Values estimated by a neural network for materials that may not exist:

## orthorhombic ScTi2H5 (Pmmm, #47)
ML-r2SCAN results
bulk modulus: 120 GPa

## AmBi17As6Te18 (P1)
ML-r2SCAN+rVV10 results
bulk modulus: 30 GPa